Surrogate-model predictions

surrogate HSE06 hybrid DFT gives Al-site Mo paired with N-site Te in 2H-aluminum nitride a binding energy for E$_{F}$ at the VBM (isolated defects minus complex) of -1.89 eV.
estimated HSE06 hybrid DFT predicts that Pd on Si's site next to Zn on Si's site in diamond cubic Si in Fd-3m has a binding energy for (Pd$_\text{Si}$–Zn$_\text{Si}$)[0] from Pd$_\text{Si}$[+1] + Zn$_\text{Si}$[-1] (isolated defects minus complex) of 1.93 eV.
ML-estimated HSE06 hybrid DFT predicts that a Be interstitial paired with a F interstitial in wurtzite gallium(III) nitride has a binding energy for neutral pair from neutral constituents (isolated defects minus complex) of 4.14 eV.
ML-predicted HSE06 hybrid DFT predicts that Zn on Ga's site next to interstitial vanadium (V, which isn't a vacancy) in zinc-blende GaSb in F-43m has a binding energy for neutral pair from neutral constituents (isolated defects minus complex) of 1.03 eV.